ML estimates for real and hypothetical materials (not first-principles results).

When MnMo5S8Tb (P1) is calculated with ML-HSE06 (remark: 4f levels left out), the predicted bandgap is 1.4 eV.

We ran ML-r²SCAN on Hf2MgRh4 (I4/mmm) and found that its E_form is -0.8 eV per atom.